| Formula | Symmetry | Case | Method | Result |
|---|---|---|---|---|
| AgLiSe | No. 129 | temperature: 300 K | ML-r2SCAN+rVV10 | isotopically pure lattice thermal conductivity 0.86 W/(m K) |
| Al4AsBi6Rb9 | No. 136 | temperature: 300 K | ML-r2SCAN | isotopically pure lattice thermal conductivity 0.35 W/(m K) |
| ZnTiO3 | R32 | at 300 K | ML-r2SCAN+U | isotopically pure lattice thermal conductivity 4.7 W/(m K) |
| O10Ta2TiU | No. 70 | - | ML-r2SCAN | mean lattice thermal conductivity with one isotope of each element at 300 K by the Boltzmann equation in r2SCAN 3.19 W/(m K) |
| SrTe3 | Pc | at 300 K | ML-r2SCAN+rVV10 | isotopically pure lattice thermal conductivity 0.49 W/(m K) |
| In4Se8Si | No. 160 | - | ML-r2SCAN+rVV10 | mean lattice thermal conductivity with one isotope of each element at 300 K by the Boltzmann equation in r2SCAN 1.21 W/(m K) |
| BiDyO3 | No. 161 | temperature: 300 K | ML-r2SCAN | isotopically pure lattice thermal conductivity 3.21 W/(m K) |
| LaLu3O12Sc4 | No. 6 | temperature: 300 K | ML-r2SCAN | isotopically pure lattice thermal conductivity 2.83 W/(m K) |
| Mg6Ga5Hg3GeSe12S4 | Cc | at 300 K | ML-r2SCAN+rVV10 | isotopically pure lattice thermal conductivity 0.87 W/(m K) |
| N5NbSr5 | No. 57 | temperature: 300 K | ML-r2SCAN | isotopically pure lattice thermal conductivity 2.64 W/(m K) |
| Al4Ca4O17Pb3 | No. 6 | temperature: 300 K | ML-r2SCAN | isotopically pure lattice thermal conductivity 3.7 W/(m K) |
| Ag4Hf3S8 | No. 198 | temperature: 300 K | ML-r2SCAN | isotopically pure lattice thermal conductivity 0.57 W/(m K) |
| Mg2TaO4 | Pnnm | at 300 K | ML-r2SCAN | isotopically pure lattice thermal conductivity 7.7 W/(m K) |
| MgO4Sc2 | No. 227 | temperature: 300 K | ML-r2SCAN | isotopically pure lattice thermal conductivity 23.4 W/(m K) |
| CaO2Zn | No. 152 | temperature: 300 K | ML-r2SCAN | isotopically pure lattice thermal conductivity 2.89 W/(m K) |
| Ca2LiN4Re | No. 11 | temperature: 300 K | ML-r2SCAN | isotopically pure lattice thermal conductivity 5.2 W/(m K) |